These calculated values have been blurred a little, so none is exact.

Our approximate DFT-r2SCAN estimate of the 3D migration barrier for migration of the Hf_B–V_B pair in zincblende BAs (2- charge state) (remark: In r2SCAN the search met a form with two or more host atoms on other elements' sites, 1.5 eV under the path's top; In r2SCAN, at the lowest form, the triplet lies only +0.37 eV from the closed shell before it relaxes, and it has a path only in the smaller cell) is about 2.84 eV.
For migration of the Al_Mg–V_Mg pair in rocksalt MgO (1- charge state), we find the approximate DFT-HSE06 3D migration barrier to be 2.11 eV.
Checked the approximate DFT-r2SCAN 3D migration barrier for Mg migration by the interstitial mechanism in GaN (P63mc, wurtzite, charge +2) and got about 1.85 eV.
System: Ar migration by the interstitial mechanism in TiO2 (I41/amd, anatase, charge 0); functional: approximate DFT-r2SCAN; 3D migration barrier: about 0.4 eV.
According to approximate DFT-HSE06, the E_m along [0 0 1] for diffusion of interstitial Co in rutile SnO2 (3+ charge state) (remark: At the highest saddle the closed shell isn't the lowest electronic state; If the spin changes on the way, to 2 unpaired electrons, the barrier in r2SCAN could be as low as 1.11 eV; If the spin changes on the way, to 2 unpaired electrons, the barrier in HSE06 could be as low as 0.92 eV; If the spin changes on the way, to 4 unpaired electrons, the barrier in r2SCAN in the smaller cell could be as low as 1.18 eV) equals 2.73 eV.
Estimated 3D migration barrier for diffusion of interstitial Ge in zincblende ZnSe (2+ charge state) (approximate DFT-r2SCAN): 0.88 eV.
